All results below come from a machine-learned surrogate that estimates what the named method would give; none is a calculation or measurement. Some random noise has been added.

For the TaNi₂/Ge (111) interface with a substitutional arsenic atom (remark: an idealized interface), we find the ML-DFT (r2SCAN) minimum segregation energy (interface minus semiconductor interior, at the most favourable site) to be about -1.1 eV.
Using ML-DFT (r2SCAN), we find that the segregation energy (energy change on moving the dopant from inside the semiconductor to its most stable interface site) for a substitutional indium atom at the plane of contact between ScAl₃ and Si (110) (remark: an idealized interface) is -1.0 eV.
ML-DFT (r2SCAN) | the Y₀.₈Sr₀.₂O₁.₄/Si (001) heterointerface hosting aluminum at a site normally held by Si (remark: an idealized interface; a learned potential made the glass) | segregation energy per atom (most stable interface position minus a position inside the semiconductor) | -1.20 eV
Result for the oxygen interstitial located at the Si (001)/PdGa (relaxed from COD 8103055) boundary (remark: an idealized interface), ML-DFT (r2SCAN) level, interfacial segregation energy: about -0.54 eV.
The entry for an interstitial lithium atom at the plane of contact between Hf₂La₂O₇ and Si (001) (remark: an idealized interface; a learned potential made the glass) records the ML-DFT (r2SCAN) segregation energy (minimum dopant energy over interface sites minus its energy within the semiconductor) as about -2.22 eV.
Next is the tungsten interstitial where Mo₃Si meets Ge (001) (remark: an idealized interface), where ML-DFT (r2SCAN) puts the solute segregation energy (energy with the dopant at its preferred interface site less that with it in the semiconductor) at -3.5 eV.
Method: ML-DFT (r2SCAN); property: bulk-to-interface transfer energy (dopant energy at the best interface site minus that in the semiconductor); structure: arsenic on the Si sublattice where Co meets Si (001) (remark: an idealized interface); value: -1.1 eV.
With the ML-DFT (r2SCAN) functional, the interfacial dopant segregation energy for selenium occupying one Si site in the interfacial region of Ta₂Co/Si (111) (remark: an idealized interface) works out to about -2.4 eV.
Within the ML-DFT (r2SCAN) approximation, the interfacial segregation energy for interstitial chromium at the boundary between Si (111) and a film of Mo₃Ge (remark: an idealized interface) takes the value -2.0 eV.
The ML-DFT (r2SCAN) data give the minimum segregation energy (interface minus semiconductor interior, at the most favourable site) for interstitial chlorine placed at the Al₀.₈Y₀.₂O₁.₅-on-Ge (001) interface (remark: an idealized interface; a learned potential made the glass) as about -3.9 eV.
Modelling the Te_Si substitutional defect at the junction of Pt₂Ge (Fe2P type) and Si (111) (remark: an idealized interface) with ML-DFT (r2SCAN), one finds that the dopant segregation energy (positive if the dopant prefers the semiconductor interior to every interface site) is -1.6 eV.
